| crystal | space group | functional | remark | result |
|---|---|---|---|---|
| amorphous Pb70Sr30 oxide | - | ML-r2SCAN | a learned potential made the glass | zero-frequency dielectric constant 16.1 |
| tetragonal MgF₂(100) with a cubic Ba₃SnO(100) overlayer | - | ML-r2SCAN+rVV10 with HSE06 band edges | this method failed a lab check | Schottky barrier Φn 1.71 eV |
| ZnO(0001)–AuPb₂ interface | - | ML-r2SCAN | - | interfacial energy per unit area (γ_int) 0.95 J m⁻² |
| P-3m1 CaZn2P2(0001) on C2/c Y2SiO5(10-1) | - | ML-r2SCAN+rVV10 with HSE06 band edges | - | valence band discontinuity ΔEv (positive if higher in CaZn₂P₂) 3.72 eV |
| KCs₂As₂O₇ | Cc, No. 9 | ML-r2SCAN | - | estimated bandgap energy 2.25 eV |
| TaCoTe₄ (2L) | - | ML-r2SCAN+rVV10 | this method failed a lab check | separation work 0.357 J m⁻² |
| BiPd₄Sr | F-43m, No. 216 | ML-r2SCAN | - | ΔHf -0.43 eV/atom |
| amorphous Si57La34Ba9 oxynitride with 44% N | - | ML-r2SCAN with HSE06's shift | a learned potential made the glass; this method failed a lab check | estimated optical band gap (Tauc) 4.11 eV |
| amorphous Ti$_{19}$C$_{48}$H$_{33}$ (at.%, density 1.830 g/cm³) | - | ML-r2SCAN+rVV10 | a learned potential made the glass | elastic modulus 113 GPa |
| In₀.₆₂₅Al₀.₃₇₅As₀.₂₅P₀.₇₅/In₀.₄₃₇₅Ga₀.₅₆₂₅As₀.₈₁₂₅P₀.₁₈₇₅ heterojunction, (001) orientation, at the in-plane lattice constant of In₀.₂₅Ga₀.₇₅As | - | ML-HSE06 with spin–orbit coupling | this method failed a lab check | valence band discontinuity ΔEv (positive if higher in In₀.₆₂₅Al₀.₃₇₅As₀.₂₅P₀.₇₅) -0.46 eV |
| CaZrO₃ (calcium zirconium oxide) | Imma, No. 74 | ML-HSE06 | - | electronic part of the relative permittivity (εel) 3.99 |
| Ga₄MgAs₄S | R3m, No. 160 | ML-r2SCAN+rVV10 | - | average lattice thermal conductivity κL at 300 K without isotope scattering (Boltzmann transport equation, r2SCAN) 24.4 W m⁻¹ K⁻¹ |